Output of a DFT surrogate for materials that may not exist

* NiPtSb in P21/m, no. 11, (11-1) surface: ML-RPBE adsorption energy of N by RPBE 1.24 eV
* Pa2RuAl3 in P63/mmc, no. 194: ML-DFT (r2SCAN) bulk modulus 129 GPa